Estimated by a model fitted to DFT

Within ML-predicted r2SCAN+rVV10, P4/mmm TiAlN2(001) [rock salt (100)] on Fdd2 Sr3P4(100) (remark: this method failed a lab check: work of separation) is found to have a work of separation W_sep of 1.09 J m⁻².
Within ML-predicted r2SCAN+rVV10, Fm-3m Rb2TeCl6(111) deposited on P-3m1 CaI2(0001) is found to have a work of separation W_sep of 0.16 J m⁻².
Pm-3m Sr3SnO(100) deposited on Pm-3m Ni3Si(110) was studied in ML-predicted r2SCAN+rVV10, where its work of separation W_sep equals 2.51 J m⁻².
Within ML-predicted r2SCAN+rVV10, P6_3/mmc Ti2AlN(10-10) deposited on P6/mmm NbB2(10-11) is found to have a work of separation W_sep of 1.91 J m⁻².
Within ML-predicted r2SCAN+rVV10, P6_3/mmc Ru(10-10) deposited on I-42m Cu2HgSiTe4(001) (remark: this method failed a lab check: work of separation) is found to have a work of separation W_sep of 2.24 J m⁻².
Within ML-predicted r2SCAN+rVV10, C2/c Ta6S(10-1) deposited on P4_2/mnm RuO2(100) is found to have a work of separation W_sep of 4.91 J m⁻².
Within ML-predicted r2SCAN+rVV10, P6/mmm SrAg5(11-21) deposited on R-3c IrF3(01-12) (remark: this method failed a lab check: work of separation) is found to have a work of separation W_sep of 2.34 J m⁻².
Within ML-predicted r2SCAN+rVV10, Pbam Y4C5(110) deposited on Fddd InOF(011) (remark: this method failed a lab check: work of separation) is found to have a work of separation W_sep of 2.48 J m⁻².
Within ML-predicted r2SCAN+rVV10, Pm-3m PrCd(100) deposited on Fd-3m HfW2(111) is found to have a work of separation W_sep of 3.4 J m⁻².
Within ML-predicted r2SCAN+rVV10, P2_13 RhSi(100) deposited on I4/mmm Ca4As2O(001) (remark: this method failed a lab check: work of separation) is found to have a work of separation W_sep of 1.9 J m⁻².
C2/m NbTe2(20-1) deposited on P-3m1 Zr5Te6(11-20) was studied in ML-predicted r2SCAN+rVV10, where its work of separation W_sep equals 0.88 J m⁻².
Within ML-predicted r2SCAN+rVV10, P-3m1 Ge2Sb2Te5(0001) deposited on Fd-3m C(111) is found to have a work of separation W_sep of 1.5 J m⁻².